Machine-learning estimates, not calculations

ML-HSE06 hybrid DFT predicts that a W_{Sn}-F_{O} pair in tetragonal SnO (remark: shallow levels aren't counted) has a (+2/+1) level's depth below the conduction band minimum of 0.39 eV.
ML-estimated HSE06 hybrid DFT predicts that P on Si's site next to interstitial Mn in HfSiO4 (space group I41/amd) has a binding energy of the complex (energy released on pairing) for P_{Si}⁺¹ + Mnᵢ⁺⁴ -> (P_{Si}-Mnᵢ)⁺⁵ of -1.43 eV.